Machine-learning estimates, not calculations

With estimated r2SCAN+rVV10, we obtain for the L12 ThRh₃ (110)/cubic Na₂Se (111) interface (remark: this method failed a lab check: work of separation) an ideal work of separation of 1.2 J m-2.

With estimated r2SCAN+rVV10, we obtain for the tetragonal Cs₂HgO₂ (110)/orthorhombic ScAlN₂ (100) [wurtzite (11-20)] interface an ideal work of separation of 1.5 J m-2.

Calculations on the hexagonal MoN (10-10)/CsCl-type TbMg (100) interface with estimated r2SCAN+rVV10 yield an ideal work of separation of 3.5 J m-2.

Calculations on the cementite-type Cr₃C (011)/body-centered cubic Na (100) interface with estimated r2SCAN+rVV10 yield an ideal work of separation of 1.6 J m-2.

With estimated r2SCAN+rVV10, we obtain for the hexagonal Ti (0001)/cubic Laves phase MgCu₂ (111) interface an ideal work of separation of 4.2 J m-2.

With estimated r2SCAN+rVV10, we obtain for the tetragonal Mn₂Au (001)/L12 TmIn₃ (100) interface an ideal work of separation of 2.7 J m-2.

With estimated r2SCAN+rVV10, we obtain for Im-3m Li(110) on R-3m RbYS2(10-14) (remark: this method failed a lab check: work of separation) an ideal work of separation of 0.6 J m-2.

Calculations on the tetragonal MnIr (110)/hexagonal Zr₅Si₃ (10-10) interface with estimated r2SCAN+rVV10 yield an ideal work of separation of 4.2 J m-2.

With estimated r2SCAN+rVV10, we obtain for the cubic YB₁₂ (111)/rutile-type RuO₂ (101) interface an ideal work of separation of 4.2 J m-2.

With estimated r2SCAN+rVV10, we obtain for the hexagonal C (0001)/hexagonal GaN (0001)A interface (remark: this method failed a lab check: work of separation) an ideal work of separation of 0.5 J m-2.

With estimated r2SCAN+rVV10, we obtain for the cubic V₃Si (110)/B3 BeTe (110) interface (remark: this method failed a lab check: work of separation) an ideal work of separation of 2.3 J m-2.

Calculations on the CsCl-type TiTc (110)/rutile-type RuO₂ (110) interface with estimated r2SCAN+rVV10 yield an ideal work of separation of 4.5 J m-2.

Calculations on Cmcm ScGe(010) on Pmmn CuTe(001) with estimated r2SCAN+rVV10 yield an ideal work of separation of 1 J m-2.

With estimated r2SCAN+rVV10, we obtain for Ibam SiSe2(010) on Fddd Sc2Te3(001) an ideal work of separation of 0.2 J m-2.

Calculations on the marcasite-type NiSb₂ (010)/monoclinic NdS₂ (100) interface with estimated r2SCAN+rVV10 (remark: this method failed a lab check: work of separation) yield an ideal work of separation of 0.7 J m-2.

Calculations on Pm-3m LaPb3(110) on F-43m BeS(100) with estimated r2SCAN+rVV10 (remark: this method failed a lab check: work of separation) yield an ideal work of separation of 1 J m-2.

With estimated r2SCAN+rVV10, we obtain for the α-W (110)/tetragonal Mo₅Si₃ (100) interface an ideal work of separation of 4.9 J m-2.

Calculations on the 413 MAX phase AlTi₄N₃ (0001)/tetragonal LaOBr (001) interface with estimated r2SCAN+rVV10 (remark: this method failed a lab check: work of separation) yield an ideal work of separation of 0.7 J m-2.

Calculations on the D0a Cu₃Al (001)/hexagonal Nd (0001) interface with estimated r2SCAN+rVV10 yield an ideal work of separation of 2.6 J m-2.

Calculations on the hexagonal Pt₂B (0001)/anti-ThCr2Si2-type Gd₂BiO₂ (101) interface with estimated r2SCAN+rVV10 yield an ideal work of separation of 2 J m-2.

With estimated r2SCAN+rVV10, we obtain for the tetragonal WSi₂ (001)/Pu2C3-type Y₂C₃ (100) interface an ideal work of separation of 2.3 J m-2.

With estimated r2SCAN+rVV10, we obtain for the tetragonal ZrH₂ (112)/tetragonal TaO₂ (100) interface an ideal work of separation of 1.8 J m-2.

With estimated r2SCAN+rVV10, we obtain for the orthorhombic RuP₂ (001)/orthorhombic Ag₂SeO₄ (001) interface an ideal work of separation of 1.7 J m-2.

With estimated r2SCAN+rVV10, we obtain for ζ-Fe2N-structured Mo₂C (111) with a Ta (110) overlayer (remark: this method has passed no lab check, and failed one on pairs that react) an ideal work of separation of 4.5 J m-2.

Calculations on the rhombohedral Bi₂Se₃ (0001)/rhombohedral KDyS₂ (0001) interface with estimated r2SCAN+rVV10 yield an ideal work of separation of 0.3 J m-2.

With estimated r2SCAN+rVV10, we obtain for the face-centered cubic Pb (111)/cubic CdTe (111)B interface (remark: this method failed a lab check: work of separation) an ideal work of separation of 0.7 J m-2.

Calculations on the tetragonal Sr₂Nb₅O₉ (001)/cubic ScSb (100) interface with estimated r2SCAN+rVV10 yield an ideal work of separation of 1.5 J m-2.

With estimated r2SCAN+rVV10, we obtain for the fcc Cu (100)/monoclinic Cu₆Sn₅ (100) interface an ideal work of separation of 2.5 J m-2.

Calculations on the bct Pa (101)/cubic Si (100) interface with estimated r2SCAN+rVV10 (remark: this method failed a lab check: work of separation) yield an ideal work of separation of 3.2 J m-2.

Calculations on Fd-3m Ge(110) on Pnma Sb2Se3(101) with estimated r2SCAN+rVV10 yield an ideal work of separation of 0.7 J m-2.

With estimated r2SCAN+rVV10, we obtain for the cubic Cu₃Au (100)/cubic Ba₃SnO (110) interface an ideal work of separation of 1.3 J m-2.

Calculations on the orthorhombic NbB (010)/orthorhombic Si₂CN₄ (100) interface with estimated r2SCAN+rVV10 (remark: this method failed a lab check: work of separation) yield an ideal work of separation of 2.5 J m-2.